Machine-learning estimates, not calculations

Formula  Symmetry  Case  Method  Remark  Result
diamond  -  Si replacing a C atom beside Co in place of one C atom  surrogate HSE06  shallow levels aren't counted  ε(+1/0) above the valence band maximum 1.88 eV
wurtzite ZnO  -  one Cu atom in an interstitial position and Ga at a site normally held by Zn side by side  ML-HSE06  shallow levels aren't counted  transition level above valence band (+3/+2) 0.35 eV
zinc-blende InP  -  complex of substitutional boron on the indium sublattice and the indium vacancy  ML-estimated HSE06  -  binding energy at E_F = mid-gap 0.17 eV
HfO2  Pca21  nearest-neighbour configuration of Cu substituting for Hf and one Fe atom in an interstitial position  ML-estimated HSE06  shallow levels aren't counted  thermodynamic charge transition level (-3/-4) from the valence band 5.81 eV
HfZrO4  Pc  substitutional Sr on the Hf site and the Na interstitial on neighbouring sites, an ordered alloy  ML-estimated HSE06  -  reaction energy gain for Sr_Hf(+1) + Na_i(+1) → Sr_Hf–Na_i(+2) 0.14 eV
rock-salt MgO  -  complex of carbon substituting for oxygen and scandium replacing a magnesium atom  surrogate HSE06  shallow levels aren't counted  thermodynamic 0/-1 level above the valence band 3.74 eV
InGaZnO4  P2/m  Al substituting for In paired with Al replacing a Zn atom, an ordered alloy  surrogate HSE06  -  binding energy (positive if they attract) (Fermi level at the conduction band's bottom) -0.01 eV
c-BN  -  Ti on B's site next to interstitial Cl  surrogate HSE06  shallow levels aren't counted  transition level above valence band (+2/+1) 2.51 eV
alpha-Al2O3  #167  I dopant on an O site neighboring an interstitial vanadium atom  estimated HSE  -  binding energy (positive if they attract) (I_O(+1) + vanadium_i(+2) → I_O–vanadium_i(+3)) -0.51 eV
rhombohedral LAO  R-3c, #167  pair made of the F interstitial and the vanadium interstitial  ML-predicted DFT-HSE06  -  binding energy (positive if they attract) (between neutral defects) 3.99 eV
diamond cubic Si  -  Ti replacing a Si atom beside Sn substituting for Si  ML-predicted HSE06  -  binding energy (positive if they attract) (Fermi level at mid-gap) 0.08 eV
3C-SiC  -  As on Si's site next to interstitial Cu  surrogate HSE06  -  complex binding energy for total charge +2 -0.46 eV
wurtzite GaN  -  nearest-neighbour configuration of the Li_Ga substitutional defect and an extra Ga atom between lattice sites  estimated HSE06  -  energy lowering upon pairing, Li_Ga(-2) + Ga_i(+3) → Li_Ga–Ga_i(+1) 5.58 eV
C-type Sc2O3  -  O vacancy beside a Mn atom occupying a Sc site  ML-predicted HSE06  -  binding energy (positive if they attract) (Mn_Sc(-1) + v_O(+1) → Mn_Sc–v_O(0)) 0.9 eV
wurtzite AlN  P63mc  substitutional carbon on the nitrogen sublattice next to a N_i interstitial  ML-predicted HSE06  -  defect-pair binding energy for C_N(-1) + N_i(-1) → C_N–N_i(-2) -0.17 eV
hexagonal GeO2  -  silver replacing a germanium atom next to an Al_Ge substitution  ML-HSE06  -  defect-pair binding energy for Ag_Ge(0) + Al_Ge(0) → Ag_Ge–Al_Ge(0) 1.24 eV